At the ML-DFT (r2SCAN) level, AgZn₂YO₄ (I-42m) (at T = 300 K) shows a κ_lat without phonon-isotope scattering of 3 W/m-K. According to ML-DFT (r2SCAN), BaHfN2 (P4/nmm) (at 300 K) has a κ_lat without phonon-isotope scattering of 7 W/m-K. According to ML-DFT (r2SCAN), Al₂SnTe₄ (I4) has a r2SCAN-BTE orientationally averaged lattice thermal conductivity at room temperature in the isotopically pure limit of 1.0 W/m-K. According to ML-DFT (r2SCAN), LaCuAs₂O₈ (P-1) has a r2SCAN-BTE orientationally averaged lattice thermal conductivity at room temperature in the isotopically pure limit of 3.1 W/m-K. According to ML-DFT (r2SCAN), SrMgO₂ (I4₁/amd) (at T = 300 K) has a κ_lat without phonon-isotope scattering of 4 W/m-K. At the ML-DFT (r2SCAN) level, Cd3Zn17Se20 (Pm) shows a r2SCAN-BTE orientationally averaged lattice thermal conductivity at room temperature in the isotopically pure limit of 7 W/m-K. At the ML-DFT (r2SCAN) level, Rb₈CuIn₁₁ (R-3c) (temperature: 300) shows a r2SCAN-BTE orientationally averaged lattice thermal conductivity at room temperature in the isotopically pure limit of 0.27 W/m-K. According to ML-r²SCAN+U, SrBiFeGeO6 (R3) (at 300 K) has a κ_lat without phonon-isotope scattering of 3 W/m-K. At the ML-r²SCAN+U level, Sr2GaO3Cl (P4/nmm) (at 300 K) shows a κ_lat without phonon-isotope scattering of 4 W/m-K. At the ML-r²SCAN+rVV10 level, InSi₂₃B₇SbP₃₅ (P2/c) shows a r2SCAN-BTE orientationally averaged lattice thermal conductivity at room temperature in the isotopically pure limit of 12 W/m-K. According to ML-r²SCAN+rVV10, CaY₂Se₄ (I-42d) has a r2SCAN-BTE orientationally averaged lattice thermal conductivity at room temperature in the isotopically pure limit of 1.4 W/m-K. At the ML-r²SCAN+D4 level, ZrI₂ (P6₃/mmc) (temperature: 300) shows a r2SCAN-BTE orientationally averaged lattice thermal conductivity at room temperature in the isotopically pure limit of 10 W/m-K.